# ML estimates

Pd on amorphous HfSiO4; ML-r2SCAN (remark: a learned potential made the glass; this method failed a lab check); effective gate work function φm,eff 5.17 eV
a-HfO2 with a crystalline W3Ti overlayer; ML-r2SCAN (remark: a learned potential made the glass; this method failed a lab check); effective gate work function φm,eff 3.87 eV
a-Al2O3 with a crystalline W3HfC4 overlayer; ML-r2SCAN (remark: a learned potential made the glass; this method failed a lab check); effective gate work function φm,eff 3.96 eV
a-ZrO2 with a MgW overlayer; ML-r2SCAN (remark: a learned potential made the glass; this method failed a lab check); effective gate work function φm,eff 3.54 eV
a-HfO2 with a largely disordered Co3Pb overlayer; ML-r2SCAN (remark: a learned potential made the glass; this method failed a lab check); effective gate work function φm,eff 4.29 eV
Ni3Zn on amorphous HfO2 with 2 O/nm² between them; ML-r2SCAN (remark: a learned potential made the glass; this method failed a lab check); effective gate work function φm,eff 4.61 eV
a-HfO2 with a largely disordered Be3W overlayer, with 2 interfacial O atoms per nm²; ML-r2SCAN (remark: a learned potential made the glass; this method failed a lab check); effective gate work function φm,eff 3.86 eV
Lu3Pt on amorphous ZrO2; ML-r2SCAN (remark: a learned potential made the glass; this method failed a lab check); effective gate work function φm,eff 3.56 eV
a-HfO2 with a Nb3Ta overlayer; ML-r2SCAN (remark: a learned potential made the glass; this method failed a lab check); effective gate work function φm,eff 3.74 eV
a-Al2O3 with a crystalline Y overlayer, with 4.5 interfacial O atoms per nm²; ML-r2SCAN (remark: a learned potential made the glass; this method failed a lab check); effective gate work function φm,eff 3.21 eV
CCr on amorphous Al2O3; ML-r2SCAN (remark: a learned potential made the glass; this method failed a lab check); effective gate work function φm,eff 4.25 eV
a-Al2O3 with a crystalline Mo3YN4 overlayer, with 4.5 interfacial O atoms per nm²; ML-r2SCAN (remark: a learned potential made the glass; this method failed a lab check); effective gate work function φm,eff 4.94 eV
a-SiO2 with a crystalline Hf3NbN4 overlayer; ML-r2SCAN (remark: a learned potential made the glass; this method failed a lab check); effective gate work function φm,eff 4.76 eV
a-ZrO2 with a W3Cd overlayer; ML-r2SCAN (remark: a learned potential made the glass; this method failed a lab check); effective gate work function φm,eff 3.98 eV
a-ZrO2 with an Au3Nb overlayer, with 7 interfacial O atoms per nm²; ML-r2SCAN (remark: a learned potential made the glass; this method failed a lab check); effective gate work function φm,eff 5.33 eV
a-SiO2 with a VNi overlayer; ML-r2SCAN (remark: a learned potential made the glass; this method failed a lab check); effective gate work function φm,eff 4.25 eV
a-HfO2 with a Ni3Ca overlayer, with 7 interfacial O atoms per nm²; ML-r2SCAN (remark: a learned potential made the glass; this method failed a lab check); effective gate work function φm,eff 4.03 eV
a-ZrO2 with a Pd3Ba overlayer, with 7 interfacial O atoms per nm²; ML-r2SCAN (remark: a learned potential made the glass; this method failed a lab check); effective gate work function φm,eff 4.78 eV
a-Al2O3 with a Sc3Zn overlayer; ML-r2SCAN (remark: a learned potential made the glass; this method failed a lab check); effective gate work function φm,eff 3.47 eV
a-Al2O3 with a Hf3Ni overlayer, with 4.5 interfacial O atoms per nm²; ML-r2SCAN (remark: a learned potential made the glass; this method failed a lab check); effective gate work function φm,eff 3.62 eV
crystalline Ti3Hf on amorphous ZrO2; ML-r2SCAN (remark: a learned potential made the glass; this method failed a lab check); effective gate work function φm,eff 3.55 eV
a-Al2O3 with a CoBa overlayer; ML-r2SCAN (remark: a learned potential made the glass; this method failed a lab check); effective gate work function φm,eff 3.24 eV
a-Al2O3 with a CaNb overlayer, with 4.5 interfacial O atoms per nm²; ML-r2SCAN (remark: a learned potential made the glass; this method failed a lab check); effective gate work function φm,eff 3.19 eV
a-Al2O3 with a crystalline Cu3Pt overlayer; ML-r2SCAN (remark: a learned potential made the glass; this method failed a lab check); effective gate work function φm,eff 4.93 eV
a-Al2O3 with a Pt3La overlayer, with 2 interfacial O atoms per nm²; ML-r2SCAN (remark: a learned potential made the glass; this method failed a lab check); effective gate work function φm,eff 4.49 eV
a-Al2O3 with a crystalline Ti3TaC4 overlayer; ML-r2SCAN (remark: a learned potential made the glass; this method failed a lab check); effective gate work function φm,eff 4.28 eV
a-ZrO2 with a largely disordered Zn3Ca overlayer; ML-r2SCAN (remark: a learned potential made the glass; this method failed a lab check); effective gate work function φm,eff 3.53 eV
a-ZrO2 with a crystalline WRu overlayer, with 4.5 interfacial O atoms per nm²; ML-r2SCAN (remark: a learned potential made the glass; this method failed a lab check); effective gate work function φm,eff 4.50 eV
a-ZrO2 with a BeTa overlayer, with 4.5 interfacial O atoms per nm²; ML-r2SCAN (remark: a learned potential made the glass; this method failed a lab check); effective gate work function φm,eff 3.81 eV
a-HfSiO4 with a crystalline MoNi overlayer, with 7 interfacial O atoms per nm²; ML-r2SCAN (remark: a learned potential made the glass; this method failed a lab check); effective gate work function φm,eff 5.35 eV
a-Al2O3 with a NbNi overlayer, with 2 interfacial O atoms per nm²; ML-r2SCAN (remark: a learned potential made the glass; this method failed a lab check); effective gate work function φm,eff 4.17 eV
MnSi3 on amorphous ZrO2 with 7 O/nm² between them; ML-r2SCAN (remark: a learned potential made the glass; this method failed a lab check); effective gate work function φm,eff 3.98 eV